Values estimated by a neural network for materials that may not exist.

ML-r²SCAN+rVV10 with HSE06 band edges predicts that Zr-terminated CaZrO3(010) (orthorhombic perovskite type) with a Pb(001) overlayer has an n-type SBH of 2.17 eV. ML-r²SCAN+rVV10 with HSE06 band edges predicts that ZnO(10−10) (wurtzite type) with a Ta(110) overlayer has an n-type SBH of -0.27 eV. ML-r²SCAN+rVV10 with HSE06 band edges gives AlN(10−10) (wurtzite type) with a Ni(001) overlayer an n-type SBH of 3.22 eV. ML-r²SCAN+rVV10 with HSE06 band edges predicts that CeO2(111) (fluorite type) with a Pt(001) overlayer has an n-type SBH of 0.96 eV. ML-r²SCAN+rVV10 with HSE06 band edges gives TiO2(110) (brookite structure) with a Pb(001) overlayer an n-type SBH of 0.44 eV. ML-r²SCAN+rVV10 with HSE06 band edges gives AlN(11−20) (wurtzite type) with a Cu3Au(111) overlayer an n-type SBH of 3.10 eV. ML-r²SCAN+rVV10 with HSE06 band edges gives BaWO4(001) (scheelite type) with a Cr(110) overlayer an n-type SBH of 1.50 eV. ML-r²SCAN+rVV10 with HSE06 band edges predicts that LaOBr(001) (matlockite type) with a TiN(001) overlayer has an n-type SBH of 0.48 eV. ML-r²SCAN+rVV10 with HSE06 band edges predicts that CaMoO4(001) (scheelite type) with an Ir(111) overlayer has an n-type SBH of 1.01 eV. ML-r²SCAN+rVV10 with HSE06 band edges gives Al(001) on Sc2O3(110) (bixbyite structure) an n-type SBH of 1.49 eV. ML-r²SCAN+rVV10 with HSE06 band edges gives SiC(10−10) (4H structure) with a Pd(001) overlayer an n-type SBH of 1.95 eV. ML-r²SCAN+rVV10 with HSE06 band edges gives Y2Si2O7(110) (thortveitite type) with a CuAu(101) overlayer an n-type SBH of 2.89 eV.